Machine-learning estimates, not calculations

crystal	functional	remark	work of separation [J/m²]
Sr(001)/Sc-terminated ScB2(11−21) (aluminium diboride structure)	estimated r2SCAN+rVV10	this method has passed no lab check, and failed one on pairs that react	1.22